These calculated values have been blurred a little, so none is exact

At the approximate HSE06 level, substitutional Ga on the Si site as a nearest neighbour of C occupying one Si site in 4H-SiC (P63mc) shows an energy gain upon C_Si(0) + Ga_Si(-1) → C_Si–Ga_Si(-1) of 0.26 eV.